Estimated by a model fitted to DFT

With ML-estimated r2SCAN, we obtain for Sn hopping via vacancies in Ge (Fd-3m) (diamond-cubic, on Ge's site, paired with a vacancy of Ge, charge 0) a migration barrier of 0.94 eV. With ML-predicted HSE06, we obtain for a complex of Sc at a site normally held by Cu and C substituting for O at nearest-neighbour separation in cuprite Cu2O a fixed-charge binding energy for C_O(-1) + Sc_Cu(+2) → C_O–Sc_Cu(+1) of 1.62 eV.